# Surrogate-model predictions for materials that may not exist

orthorhombic Na$_2$PbBr$_4$ (C222)
functional: ML-HSE06 with spin-orbit coupling where it matters, averaged at 300 K, over all directions
average hole effective mass (HSE06): 1.2 m₀

(114) orthorhombic Sr$_7$SiN$_6$ surface (Immm)
functional: ML-r²SCAN
valence band maximum below the vacuum level: 1.9 eV